Estimates, from a fitted model

# ML-estimated photoelectric threshold [eV]; ML-estimated formation enthalpy [eV/atom]; ML-estimated low-frequency dielectric constant; ML-estimated band gap [eV]; ML-estimated mean atomic volume [Å³]
Zr0.97Se1.8S0.2 (P-3m1, trigonal) = 6.22 -1.54 39.0 1.08 24.8
Ba6Ge2Mn3O5 = 2.50 -1.94 20.3 0.65 22.5
SnLi0.1Br1.9 = 6.31 -0.89 28.9 3.07 30.9
Cs2Sn8Pd = 3.44 -0.33 21.2 0.71 32.3
GeH5CI3N2 = 5.56 -0.29 5.7 1.81 20.0
BiC4N4O4Rb = 7.53 -0.64 11.3 3.68 14.80
Ag3F6HgRb = 6.60 -1.57 9.3 2.95 16.50
CuInSP = 5.74 -0.42 13.3 1.06 20.5
I4/mmm Sr2CaP2 = 3.59 -1.25 15.3 2.02 29.2
CeS3Zn = 5.72 -1.70 16.7 1.96 21.9
Cu1.82Li0.18SnS3 = 5.46 -0.49 12.5 1.00 20.2
As4In3Na3 = 4.17 -0.44 18.2 0.93 25.3
K2RbAs = 2.02 -0.46 13.5 0.85 35.7
Ba2Mg2GeSb2P2 = 4.13 -0.83 16.1 0.87 28.7
Br2C4H5HgN3 = 6.67 0.01 4.92 2.91 14.20
AgBa3Mg15Sb13Sr = 4.27 -0.68 20.6 0.91 28.9